Estimates, from a fitted model

# ML-estimated Debye temperature θ_D [K]; ML-estimated atomic volume Ω [Å³]
intermetallic HfZrTi: 248 21.2
Nd2Ge2O7: 435 13.26
Ba0.58K0.42SbO3 [Pm-3m]: 480 14.28
Pd4Sb5.46Sn6.54: 219 23.5
Ca3Rh4Ge4: 280 19.33
intermetallic SmHo [R-3m]: 167 31.9
Rb3Zn2SbO6: 301 16.19
SrAg2SiSe4: 183 24.7
BaSiAg2S4: 223 22.8
Li0.3TaS1.88Se0.12: 260 18.54
TaSbSi: 400 18.10
CaPSn: 276 25.6
SCl4: 151 28.2
ZrN0.75C0.25: 616 12.26
Ho2Sn2Se7 [Fd-3m]: 218 25.4
calcium chromium arsenide CaCr2As2: 274 18.70
YNi4Pb: 288 14.91
Rb0.34In1.66Ti7.66O16: 534 11.72
yttrium cobalt germanide YCoGe3: 337 17.54
intermetallic ZrSc: 296 23.9
strontium tin boride Sr5Sn5B4: 258 24.8
intermetallic Sr5Ga4Bi5: 172 31.5
Gd9CuC3Cl10: 244 22.7
Sr0.68Yb0.32Pd2Al9: 398 17.98